# Properties predicted by machine learning for real and hypothetical materials (not first-principles results)

W8Se9S16 (P-3), (2-1-11) surface by ML-r2SCAN+rVV10 -> surface energy 0.74 J m-2
Au(001) on ZnGa2O4(001) (spinel structure) by ML-r2SCAN+rVV10 with HSE06 band edges -> n-SBH 1.55 eV
Cu2InAlS4 (I-42m) by ML-r2SCANh (remark: without LO-TO splitting) -> highest optical phonon frequency at Γ 445 cm^-1
ordered Mg0.5Zn0.5Te (P-4m2), (112) facet by ML-RPBE -> H adsorption energy (RPBE) 1.57 eV
Li8ThTe6 (R-3) by ML-r2SCAN+rVV10 (remark: without LO-TO splitting) -> highest optical phonon frequency at Γ 378 cm^-1
Ca (Im-3m), P as a dilute alloying solute by ML-DFT-r2SCAN -> impurity solution energy relative to its pure element -1.92 eV
CeRuO4 (C2/c), (11-1) facet, from the bulk band edges by ML-DFT-HSE06 -> ionization energy 6.19 eV
SrIn4As4Se (R3m) by ML-DFT-r2SCAN -> electron effective mass m* 0.060 mₑ